{"compound": "Pb3Sn–a-ZrO2 interface, interfacial oxygen 2 nm⁻²", "method": "ML-DFT-r2SCAN", "remark": "a learned potential made the glass; this method failed a lab check", "effective metal work function [eV]": 4.46}
{"compound": "crystalline HfTiN2 on amorphous SiO2", "method": "ML-DFT-r2SCAN", "remark": "a learned potential made the glass; this method failed a lab check", "effective metal work function [eV]": 3.30}
{"compound": "crystalline TiZrN2–a-Al2O3 interface", "method": "ML-DFT-r2SCAN", "remark": "a learned potential made the glass; this method failed a lab check", "effective metal work function [eV]": 3.21}
{"compound": "Ca3Co–a-SiO2 interface", "method": "ML-DFT-r2SCAN", "remark": "a learned potential made the glass; this method failed a lab check", "effective metal work function [eV]": 2.96}
{"compound": "Co3Fe on amorphous HfSiO4", "method": "ML-DFT-r2SCAN", "remark": "a learned potential made the glass; this method failed a lab check", "effective metal work function [eV]": 4.45}
{"compound": "Ba3Rh–a-ZrO2 interface", "method": "ML-DFT-r2SCAN", "remark": "a learned potential made the glass; this method failed a lab check", "effective metal work function [eV]": 3.53}
{"compound": "Cr3Zr–a-Al2O3 interface", "method": "ML-DFT-r2SCAN", "remark": "a learned potential made the glass; this method failed a lab check", "effective metal work function [eV]": 3.74}
{"compound": "Be3Mo on amorphous Al2O3", "method": "ML-DFT-r2SCAN", "remark": "a learned potential made the glass; this method failed a lab check", "effective metal work function [eV]": 3.82}
{"compound": "largely disordered La3Cu–a-HfO2 interface, interfacial oxygen 2 nm⁻²", "method": "ML-DFT-r2SCAN", "remark": "a learned potential made the glass; this method failed a lab check", "effective metal work function [eV]": 3.34}
{"compound": "MoRh–a-Al2O3 interface", "method": "ML-DFT-r2SCAN", "remark": "a learned potential made the glass; this method failed a lab check", "effective metal work function [eV]": 4.40}
{"compound": "crystalline WRu–a-HfO2 interface, interfacial oxygen 2 nm⁻²", "method": "ML-DFT-r2SCAN", "remark": "a learned potential made the glass; this method failed a lab check", "effective metal work function [eV]": 4.40}
{"compound": "AlSi–a-HfSiO4 interface, interfacial oxygen 2 nm⁻²", "method": "ML-DFT-r2SCAN", "remark": "a learned potential made the glass; this method failed a lab check", "effective metal work function [eV]": 3.97}
{"compound": "Pt3Ba on amorphous HfO2 with 2 O/nm² between them", "method": "ML-DFT-r2SCAN", "remark": "a learned potential made the glass; this method failed a lab check", "effective metal work function [eV]": 4.27}
{"compound": "LuRu–a-ZrO2 interface", "method": "ML-DFT-r2SCAN", "remark": "a learned potential made the glass; this method failed a lab check", "effective metal work function [eV]": 3.65}
{"compound": "crystalline W3TaN4–a-HfSiO4 interface", "method": "ML-DFT-r2SCAN", "remark": "a learned potential made the glass; this method failed a lab check", "effective metal work function [eV]": 5.13}
{"compound": "crystalline Ti3ScN4 on amorphous HfO2 with 7 O/nm² between them", "method": "ML-DFT-r2SCAN", "remark": "a learned potential made the glass; this method failed a lab check", "effective metal work function [eV]": 4.71}
{"compound": "Mo3La on amorphous Al2O3", "method": "ML-DFT-r2SCAN", "remark": "a learned potential made the glass; this method failed a lab check", "effective metal work function [eV]": 3.44}
{"compound": "BeSn–a-ZrO2 interface", "method": "ML-DFT-r2SCAN", "remark": "a learned potential made the glass; this method failed a lab check", "effective metal work function [eV]": 3.78}
{"compound": "Os3Lu on amorphous ZrO2", "method": "ML-DFT-r2SCAN", "remark": "a learned potential made the glass; this method failed a lab check", "effective metal work function [eV]": 3.85}
{"compound": "crystalline Pt3Tc–a-HfO2 interface, interfacial oxygen 4.5 nm⁻²", "method": "ML-DFT-r2SCAN", "remark": "a learned potential made the glass; this method failed a lab check", "effective metal work function [eV]": 5.67}
{"compound": "AgPt–a-Al2O3 interface, interfacial oxygen 7 nm⁻²", "method": "ML-DFT-r2SCAN", "remark": "a learned potential made the glass; this method failed a lab check", "effective metal work function [eV]": 6.27}
{"compound": "crystalline IrPt–a-SiO2 interface", "method": "ML-DFT-r2SCAN", "remark": "a learned potential made the glass; this method failed a lab check", "effective metal work function [eV]": 5.32}
{"compound": "crystalline Ti3MnC4–a-HfO2 interface", "method": "ML-DFT-r2SCAN", "remark": "a learned potential made the glass; this method failed a lab check", "effective metal work function [eV]": 4.50}
{"compound": "Os3Ta on amorphous SiO2", "method": "ML-DFT-r2SCAN", "remark": "a learned potential made the glass; this method failed a lab check", "effective metal work function [eV]": 4.35}
{"compound": "Co3Sc–a-Al2O3 interface", "method": "ML-DFT-r2SCAN", "remark": "a learned potential made the glass; this method failed a lab check", "effective metal work function [eV]": 3.72}
{"compound": "Zr3Hf–a-ZrO2 interface", "method": "ML-DFT-r2SCAN", "remark": "a learned potential made the glass; this method failed a lab check", "effective metal work function [eV]": 3.71}
{"compound": "HfAu–a-Al2O3 interface", "method": "ML-DFT-r2SCAN", "remark": "a learned potential made the glass; this method failed a lab check", "effective metal work function [eV]": 3.88}
{"compound": "largely disordered VZr on amorphous ZrO2 with 2 O/nm² between them", "method": "ML-DFT-r2SCAN", "remark": "a learned potential made the glass; this method failed a lab check", "effective metal work function [eV]": 3.54}
{"compound": "TiHf–a-SiO2 interface", "method": "ML-DFT-r2SCAN", "remark": "a learned potential made the glass; this method failed a lab check", "effective metal work function [eV]": 3.70}
{"compound": "crystalline MoNi–a-ZrO2 interface", "method": "ML-DFT-r2SCAN", "remark": "a learned potential made the glass; this method failed a lab check", "effective metal work function [eV]": 4.11}
{"compound": "crystalline Cu3Ta on amorphous Al2O3 with 4.5 O/nm² between them", "method": "ML-DFT-r2SCAN", "remark": "a learned potential made the glass; this method failed a lab check", "effective metal work function [eV]": 4.63}
{"compound": "Bi3Ir on amorphous HfSiO4", "method": "ML-DFT-r2SCAN", "remark": "a learned potential made the glass; this method failed a lab check", "effective metal work function [eV]": 4.35}